Surrogate-model predictions

formula, space group, case, functional, remark, result
diamond, -, interstitial Mn in the first coordination shell of the Bi-on-C substitution, ML-HSE06, -, "binding energy, neutral complex from neutral partners 3.03 eV"
α-Al2O3, -, Be_i-O_i pair, surrogate HSE06, shallow levels aren't counted, CBM-referenced depth of ε(+3/+2) 7.91 eV
β-Si3N4, -, one Ge atom in place of a host Si atom paired with Zn occupying one Si site at nearest-neighbour distance, ML-HSE06, -, complex binding energy for total charge 0 0.08 eV
wurtzite AlN, P63mc, Sn substituting for Al paired with a Ti atom occupying an Al site, surrogate HSE06, shallow levels aren't counted, -1/-2 thermodynamic level (from VBM) 5.42 eV
4H-SiC, -, interstitial Li next to interstitial O, ML-HSE06, -, charge-conserving binding energy for Li_i(+1) + O_i(-2) → Li_i–O_i(-1) 1.77 eV
wurtzite ZnO, -, C_i in charge state 0, surrogate HSE06, -, hopping barrier for long-range diffusion 1.64 eV
h-BN, P63/mmc, F at a site normally held by N in the first coordination shell of an extra H atom between lattice sites, ML-estimated HSE06, -, energy released by the reaction F_N(+1) + H_i(-1) → F_N–H_i(0) 3.04 eV
zinc-blende InP, F-43m, nearest-neighbour pair of Na at a site normally held by In and Sn at a site normally held by In, surrogate HSE06, -, binding energy (positive if they attract) (Na_In(-1) + Sn_In(+1) → Na_In–Sn_In(0)) 0.41 eV